Rough figures, taken from calculations and perturbed at random.

For V_{Ga} in β-Ga2O3 (C2/m, #12) (remark: v_Ga(+2) can rearrange into a lower defect; the host may rearrange around v_Ga(+2); v_Ga(+1) can rearrange into a lower defect; the host may rearrange around v_Ga(+1); v_Ga can rearrange into a lower defect), the Ec − ε(2+/+) at the approximate HSE06 level of theory is about 3.85 eV.
Question: For the N_{O}–Al_{Zn} pair in InGaZnO4 (P2/m, #10, atomically ordered alloy), what is the binding energy Eb (energy released on pairing) for neutral defects in approximate HSE06? Answer: 1.31 eV.
Result for P for Si in plane 2 (site 2, with 3 Ge and 1 Si as neighbours) at a contact of amorphous Ti0.50(Si,Ge)0.50 on Si0.5Ge0.5, sample 11, approximate HSE06+SOC level, impurity segregation energy from the bulk: -0.49 eV.
The approximate r2SCAN number for the energy difference ΔE for Ge-site substitution in the first Si0.5Ge0.5 atomic layer, measured from the main interface site of Be_Ge or Be_Si at the Si0.5Ge0.5/Si(001) interface (1.69×10¹⁴ cm⁻²) (remark: the alloy is an ordered stand-in) is about 0.21 eV.
We report the approximate HSE06+SOC conduction-band offset (AlP minus GaAs0.0625P0.9375) for GaP0.9375As0.0625/AlP, coherently strained to (001)-oriented AlP as -0.54 eV.
The approximate HSE06 migration barrier in all three dimensions for He migration by the interstitial mechanism in SiGe (F-43m, ordered zinc-blende, charge 0) is about 0.66 eV.
The approximate LDA (VASP, on a learned potential's structure, mesh ang: 32) grain boundary segregation energy per defect for a (11-24) grain boundary in Ru with O in hole 2 is about -1.63 eV.
With approximate HSE06, the binding energy Eb (energy released on pairing) for neutral defects for the S_{As}–Cu_{Ga} pair in ZB GaAs is about 1.58 eV.
System: the O_{i}–Sn_{In} pair in bixbyite In2O3 (Ia-3, #206); functional: approximate r2SCAN; metastable ε(+/0) − Ev: 1.35 eV.
For the conduction-band offset (AlAs0.625Sb0.375 minus In0.4375Ga0.5625As) for Ga0.5625In0.4375As/AlSb0.375As0.625, coherently strained to (001)-oriented InP, the approximate HSE06+SOC value is about 0.7 eV.
This section concerns monolayer MgAl2S4 stacked on monolayer ZrNCl, whose conduction-band offset (MgAl2S4 minus ZrNCl) in approximate r2SCAN+rVV10 with HSE06 band edges is 1.55 eV.
Q: What is the approximate r2SCAN interface segregation energy E_seg with respect to bulk Si for Sb_Ge or Sb_Si at the Si0.5Ge0.5/Si(001) interface (1.69×10¹⁴ cm⁻²) (remark: the alloy is an ordered stand-in)? A: about -0.02 eV.
Based on approximate r2SCAN, the free energy of solute segregation to grain boundaries for Ta in Au at 700 K is estimated at -0.3 eV.
If you need the conduction-band offset (AlAs minus ZnCN2) for F-43m AlAs(110) on I-42d ZnCN2(110), approximate r2SCAN+rVV10 with HSE06 band edges gives about -0.63 eV.
Entry for In in place of Ge or Si at the interface of Si0.5Ge0.5 on Si(111) (1.95×10¹⁴ per cm²) (remark: the alloy is an ordered stand-in): approximate r2SCAN interfacial segregation energy relative to bulk Si0.5Ge0.5 = 0.13 eV.
